Estimates for ideal, clean interfaces

Compound, Functional, Remark, Result
HfIr3(100)/YGe(111), estimated r²SCAN+rVV10, -, work of separation (WoS) 4.59 J/m²
Cmmm Ta5B6(010) on Cmcm TaB(010), estimated r²SCAN+rVV10, -, work of separation (WoS) 7.93 J/m²
LiI(100)/hexagonal CdS(10-10), estimated r²SCAN+rVV10, -, work of separation (WoS) 0.4 J/m²
ilmenite-type CaSnO3(01-12)/KZnF3(110), estimated r²SCAN+rVV10, -, work of separation (WoS) 1.11 J/m²
Al3Sc(111) on TiC(001) (rock salt structure), estimated r²SCAN+rVV10, "this method has passed no lab check, and failed one on pairs that react", interfacial cleavage energy 2.26 J/m²
Ta2AlC(0001)/ThRh3(110), estimated r²SCAN+rVV10, -, work of separation (WoS) 5.5 J/m²
AlInP2(100) [zincblende (110)]/Ba2CaWO6(101), estimated r²SCAN+rVV10, -, work of separation (WoS) 1.15 J/m²
P63/m Nb3Te4(10-10) on C2/c Ta6S(100), estimated r²SCAN+rVV10, -, work of separation (WoS) 1.91 J/m²
ScTaO4(11-1)/hexagonal CdSe(10-10), estimated r²SCAN+rVV10, -, work of separation (WoS) 0.54 J/m²
CdZnTe2(112) [zincblende (110)]/MgTiO3(01-12), estimated r²SCAN+rVV10, -, work of separation (WoS) 0.33 J/m²
Ag2BaSnSe4(001)/CaGeN2(110), estimated r²SCAN+rVV10, -, work of separation (WoS) 0.7 J/m²
V(110)/TiGe2(010), estimated r²SCAN+rVV10, -, work of separation (WoS) 3.82 J/m²